Estimated by a model fitted to DFT

## tetragonal SnO, arsenic diffusing interstitially, q=+3
ML-predicted HSE results
migration barrier: 1.12 eV

## ZrO2 [P21/c], Mn migration by the interstitial mechanism, monoclinic, charge +1
ML-predicted r²SCAN results
migration barrier: 2.81 eV

## GaAs [F-43m], Ge migration by the interstitial mechanism, zinc-blende, charge +1
ML-HSE results
migration barrier: 0.88 eV

## bixbyite Y2O3, gallium–vacancy pair moving on the oxygen sublattice, q=+1
ML-HSE results
migration barrier: 2.43 eV

## zinc-blende CdTe, tin diffusing interstitially, q=0
estimated HSE results
migration barrier: 0.63 eV

## wurtzite AlN, nickel diffusing interstitially, q=+1
estimated r²SCAN results
migration barrier: 0.98 eV

## SiO2 [P3221], Te migration by the interstitial mechanism, α-quartz, charge +1
ML-r²SCAN results
migration barrier: 0.51 eV

## fcc Ag, molybdenum–vacancy pair moving on the silver sublattice
ML-predicted r²SCAN results
migration barrier: 0.72 eV